Approximate values: calculated results with some random noise added.

For the Ec(BN) - Ec(MoTe2) of a BN/MoTe2 heterobilayer, approximate r2SCAN+rVV10 with HSE06 band edges yields 2.77 eV.
In approximate HSE06, the metastable Ec − ε(3+/4+) associated with C replacing N neighboring Ca replacing Ga (CN–CaGa) in gallium nitride (GaN) (remark: C_N–Ca_Ga(+4) may not be converged) is about 2.39 eV.
For B-vacancy-assisted migration of B-site Ge in zinc-blende boron arsenide (2- charge state), the approximate HSE06 migration barrier for 3D percolation is 3.51 eV.
The short answer is that the approximate r2SCAN+rVV10 with HSE06 band edges Ec(V2MoO8) - Ec(CsPbCl3) for orthorhombic V2MoO8 (010) grown on cubic CsPbCl3 (110) is -1.9 eV.
As for Pb in place of Ge or Si at the interface of Si0.75Ge0.25 on Si(001) (1.69×10¹⁴ per cm²) (remark: the alloy is an ordered stand-in), the band offset shift (Si0.75Ge0.25 − Si) with approximate r2SCAN comes out at 0.0 eV.
Estimated interfacial segregation energy (Ge bulk reference) for Te in place of Ge or Si at the interface of Ge on Si(110) (1.59×10¹⁴ per cm²) (approximate r2SCAN): about 0.04 eV.
For reference, the approximate r2SCAN+rVV10 with HSE06 band edges Ec(MgAs4) - Ec(Cu3VS4) for tetragonal MgAs4 (103) grown on cubic Cu3VS4 (110) is about -0.57 eV.
For As substituting for Si in plane 2 (site 1, 4 Si neighbors) at the a-Co0.50Si0.50/Si interface, sample 2, the ΔE_seg (bulk reference) expected from approximate r2SCAN (VASP, relaxed) is about -1.05 eV.
According to approximate HSE06, the association energy (neutral defects, energy released on pairing) for a Ga-on-Sb antisite defect neighboring Te replacing Sb (GaSb–TeSb) in gallium antimonide (GaSb) (remark: Ga_Sb(0) may not be converged) equals 0.6 eV.
If you need the upper limit on E_mig for 3D diffusion for interstitial B diffusion in tetragonal zirconia (3+ charge state) (remark: With this defect the whole of the smaller supercell can distort from the tetragonal structure, and fall in r2SCAN by 0.2 eV), approximate r2SCAN gives 1.66 eV.
When P replacing Si neighboring an O interstitial (P_Si–O_i) in beta-silicon nitride is treated with approximate HSE06, the association energy (neutral defects, energy released on pairing) is about 3.8 eV.
We report the approximate r2SCAN+rVV10 ideal work of separation for TiSi2 (001) (Fddd) grown on hexagonal MnTe (0001) (remark: this method failed a lab check: work of separation) as about 1.15 J/m².
